Estimates for ideal, clean interfaces

1. Ca₃SnO(100) [Pm-3m] covered by PdGa(100) [P2₁3]: estimated r²SCAN+rVV10 (remark: this method failed a lab check: work of separation) work of separation (WoS) 1.34 J m⁻²
2. CuPN₂(101) [I-42d] covered by BaMoO₃(100) [Pm-3m]: estimated r²SCAN+rVV10 (remark: this method failed a lab check: work of separation) work of separation (WoS) 1.99 J m⁻²
3. Pnnm In4Se3(010) on Pm-3m ScF3(100): estimated r²SCAN+rVV10 work of separation (WoS) 0.27 J m⁻²
4. Pnma Ni2Si(101) on P-62m CaAgAs(10-10): estimated r²SCAN+rVV10 (remark: this method failed a lab check: work of separation) work of separation (WoS) 2.43 J m⁻²
5. anti-CdI2-structured Nb₂C(0001) with a Tl(0001) overlayer: estimated r²SCAN+rVV10 (remark: this method has passed no lab check, and failed one on pairs that react) interfacial cleavage energy 2.35 J m⁻²
6. P63/mmc Ru(10-11) on P63/mmc V2AlC(0001): estimated r²SCAN+rVV10 work of separation (WoS) 6.33 J m⁻²
7. Nb₂AlC(0001) [P6₃/mmc] covered by CoGe₂(201) [Cmce]: estimated r²SCAN+rVV10 work of separation (WoS) 4.56 J m⁻²
8. CoB(001) [Pnma] covered by Ni(100) [Fm-3m]: estimated r²SCAN+rVV10 work of separation (WoS) 4.53 J m⁻²
9. TiN(100) [Fm-3m] covered by CaAg(010) [Cmcm]: estimated r²SCAN+rVV10 work of separation (WoS) 1.07 J m⁻²
10. P6/mmm NbAu2(10-11) on I4/mcm Zr2Si(001): estimated r²SCAN+rVV10 work of separation (WoS) 3.72 J m⁻²
11. Sn-terminated 211 MAX-structured Zr₂SnC(0001) with a Pt(111) overlayer: estimated r²SCAN+rVV10 (remark: this method has passed no lab check, and failed one on pairs that react) interfacial cleavage energy 3.71 J m⁻²
12. Fd-3m NdMg2(100) on Fm-3m CsF(100): estimated r²SCAN+rVV10 (remark: this method failed a lab check: work of separation) work of separation (WoS) 0.73 J m⁻²
13. Sr₂SnS₄(010) [Ama2] covered by MgWO₄(110) [P2/c]: estimated r²SCAN+rVV10 work of separation (WoS) 0.65 J m⁻²
14. Rh(001) on V2C(111) (ζ-Fe2N structure): estimated r²SCAN+rVV10 (remark: this method has passed no lab check, and failed one on pairs that react) interfacial cleavage energy 5.06 J m⁻²
15. GaAs(110) [F-43m] covered by LaRhO₃(100) [Pnma]: estimated r²SCAN+rVV10 work of separation (WoS) 1.79 J m⁻²
16. PbO(100) [Pbcm] covered by CaMgC₂O₆(10-11) [R-3]: estimated r²SCAN+rVV10 work of separation (WoS) 0.37 J m⁻²
17. Mo₃Si(100) [Pm-3n] covered by LaMg(100) [Pm-3m]: estimated r²SCAN+rVV10 work of separation (WoS) 2.85 J m⁻²
18. Fd-3m YPt2(110) on F-43m ScNiBi(110): estimated r²SCAN+rVV10 (remark: this method failed a lab check: work of separation) work of separation (WoS) 2.61 J m⁻²
19. Tl₂PtCl₆(111) [Fm-3m] covered by MoS₂(0001) [P6₃/mmc]: estimated r²SCAN+rVV10 work of separation (WoS) 0.26 J m⁻²
20. SiGe(110) [F-43m] covered by Ni(100) [Fm-3m]: estimated r²SCAN+rVV10 (remark: this method failed a lab check: work of separation) work of separation (WoS) 3.76 J m⁻²
21. PbSb₂O₆(11-20) [P-31m] covered by Sr₂Ge(100) [Pnma]: estimated r²SCAN+rVV10 work of separation (WoS) 2.18 J m⁻²
22. Nb₃Se₄(11-20) [P6₃/m] covered by NbP(001) [I4₁md]: estimated r²SCAN+rVV10 work of separation (WoS) 2 J m⁻²
23. Cmcm CrB(010) on P-3m1 Li2CeP2(0001): estimated r²SCAN+rVV10 (remark: this method failed a lab check: work of separation) work of separation (WoS) 2.13 J m⁻²
24. C2/m As2Te3(201) on F-43m ZnS(110): estimated r²SCAN+rVV10 work of separation (WoS) 0.24 J m⁻²
25. Nb(111) [Im-3m] covered by TaSi₂(0001) [P6₄22]: estimated r²SCAN+rVV10 work of separation (WoS) 4.53 J m⁻²
26. GdAlO₃(001) [Pnma] covered by V₈N(100) [P4₂/mnm]: estimated r²SCAN+rVV10 (remark: this method failed a lab check: work of separation) work of separation (WoS) 2.72 J m⁻²
27. Fm-3m ZrN(100) on R-3m MgCN2(01-12): estimated r²SCAN+rVV10 (remark: this method failed a lab check: work of separation) work of separation (WoS) 1.44 J m⁻²
28. Pm-3m YbHg(100) on Pm-3n V3Si(100): estimated r²SCAN+rVV10 work of separation (WoS) 2.4 J m⁻²
29. Pm-3m YbPd(111) on Fm-3m Fe3Al(100): estimated r²SCAN+rVV10 work of separation (WoS) 2.88 J m⁻²
30. I4mm BaSrTi2O6(100) [perovskite (110)] on F-43m YNiBi(110): estimated r²SCAN+rVV10 work of separation (WoS) 1.63 J m⁻²
31. Sr₂Nb₂O₇(010) [Cmc2₁] covered by FeCo(110) [Pm-3m]: estimated r²SCAN+rVV10 (remark: this method failed a lab check: work of separation) work of separation (WoS) 1.06 J m⁻²
32. Pb(110) [Fm-3m] covered by SrPd₂(111) [Fd-3m]: estimated r²SCAN+rVV10 work of separation (WoS) 1.9 J m⁻²